A fitted model's guesses for possibly hypothetical materials (not first-principles results)

[ML-r2SCAN+rVV10 with HSE06 band edges] CoGa(110)/YNiBi(110) (remark: this method failed a lab check): electron Schottky barrier = 0.05 eV
[ML-HSE06+SOC] junction between InAs and In0.5625Al0.3125Ga0.125Sb grown on In0.75Ga0.25Sb(001) (remark: this method failed a lab check): band offset CBM(In0.5625Al0.3125Ga0.125Sb) − CBM(InAs) = 1.03 eV
[ML-r2SCAN+rVV10] MnS2 (R-3m, no. 166), at T = 300 K: isotopically pure lattice thermal conductivity = 39 W m-1 K-1
[ML-r2SCAN meta-GGA] InZr/a-SiO2 (remark: a learned potential made the glass): work of separation with slabs frozen at the interface geometry = 0.45 J/m²
[ML-r2SCAN meta-GGA] Y2Zn3Ge (Fmmm): bare plasma frequency ωpl = 3.45 eV
[ML-r2SCAN meta-GGA] Hf2Co3Cu4 (Fmmm), neutral Hf vacancy, Hf-rich: defect formation energy = 3.35 eV
[ML-r2SCAN+U] Sr4MnTiO8 (P-1, no. 2): elastic shear modulus = 80 GPa
[ML-r2SCAN with HSE06 band edges] Au3AsS3 (R3c, no. 161), arsenic self-interstitial, at the defect's most favorable μ limit (remark: further charges may be stable): formation energy for EF in the middle of the band gap = 2.06 eV
[ML-r2SCAN meta-GGA] a-SiO2/a-HfO2 (oxide layer: 50% Rb + 50% Sn, 3.6×10¹⁴ cations/cm²) (remark: a learned potential made the glass; this method failed a lab check; the HfO2 is largely crystalline): threshold voltage shift = -1.112 V
[ML-r2SCAN meta-GGA] La3Mn2C6 (I4/mmm): predicted band-gap energy = 0.00 eV
[ML-HSE06 hybrid DFT] (0001)-oriented PbCo6F14 surface (R-3, no. 148), from the bulk band edges: valence band maximum below the vacuum level = 7.09 eV
[an ML model of a dielectric-dependent hybrid+SOC] junction between β-Ga1.5In0.5O3 and β-Ga1.25Al0.75O3 grown on β-In0.25Ga1.75O3(−201) (remark: this method failed a lab check): band offset VBM(β-In0.5Ga1.5O3) − VBM(β-Al0.75Ga1.25O3) = 0.28 eV